Calculated results with some random noise added

Calculations on the F_O-C_O associate in o-HfO2 (Pca2_1, #29) with approximate HSE06 hybrid DFT (remark: the host may rearrange around C_O–F_O(+7); C_O–F_O(+7) may not be converged; the host may rearrange around C_O–F_O(+5); C_O–F_O(+5) may not be converged) yield a transition level above valence band (+7/+5) of 1.89 eV.